According to ML-r2SCAN+rVV10 and r2SCAN, Ag2LuGaSe4 (I-4) has a maximum harvesting FOM (e$_{31}$,f)²/(ε_0ε_r) of 1.25 GPa.
According to ML-r2SCAN, AgSr4Si4N8F (P4nc) has a maximum harvesting FOM (e$_{31}$,f)²/(ε_0ε_r) of 0.08 GPa.
According to ML-r2SCAN+U and HSE06, Bi$_2$SiGaO$_6$ (No. 146) has a maximum harvesting FOM (e$_{31}$,f)²/(ε_0ε_r) of 30.69 GPa.
At the ML-r2SCAN+rVV10 and r2SCAN level, WPS$_4$ (No. 187) shows a maximum harvesting FOM (e$_{31}$,f)²/(ε_0ε_r) of 0.09 GPa.
According to ML-r2SCAN, GaSb4F13 (I-4) has a maximum harvesting FOM (e$_{31}$,f)²/(ε_0ε_r) of 5.54 GPa.
According to ML-r2SCAN+rVV10 and r2SCAN, MgHg$_2$ZnS$_4$ (No. 121) has a maximum harvesting FOM (e$_{31}$,f)²/(ε_0ε_r) of 2.98 GPa.
At the ML-r2SCAN+U and HSE06 level, NdFe3(TlO3)4 (No. 155) shows a maximum harvesting FOM (e$_{31}$,f)²/(ε_0ε_r) of 2.22 GPa.
According to ML-r2SCAN+rVV10 and r2SCAN, Re2TcTe3S2O (P1) has a maximum harvesting FOM (e$_{31}$,f)²/(ε_0ε_r) of 0.44 GPa.
According to ML-r2SCAN and HSE06, GaMoSbO$_6$ (No. 102) has a maximum harvesting FOM (e$_{31}$,f)²/(ε_0ε_r) of 0.14 GPa.
At the ML-r2SCAN level, Zn$_2$BiVO$_6$ (No. 36) shows a maximum harvesting FOM (e$_{31}$,f)²/(ε_0ε_r) of 1.84 GPa.
At the ML-r2SCAN level, CaAcGaO$_4$ (No. 107) shows a maximum harvesting FOM (e$_{31}$,f)²/(ε_0ε_r) of 10.47 GPa.
At the ML-r2SCAN level, NaYCuWO6 (P21) shows a maximum harvesting FOM (e$_{31}$,f)²/(ε_0ε_r) of 2.25 GPa.
At the ML-r2SCAN+rVV10 and r2SCAN level, Zn3BeTe4 (P-43m) shows a maximum harvesting FOM (e$_{31}$,f)²/(ε_0ε_r) of 0.03 GPa.
At the ML-r2SCAN level, Ba$_2$Mg$_5$InSbO$_{11}$ (No. 160) shows a maximum harvesting FOM (e$_{31}$,f)²/(ε_0ε_r) of 2.17 GPa.
At the ML-r2SCAN level, Ca$_2$ZnSnO$_5$ (No. 36) shows a maximum harvesting FOM (e$_{31}$,f)²/(ε_0ε_r) of 8.54 GPa.
At the ML-r2SCAN level, LaHSe (No. 187) shows a maximum harvesting FOM (e$_{31}$,f)²/(ε_0ε_r) of 1.37 GPa.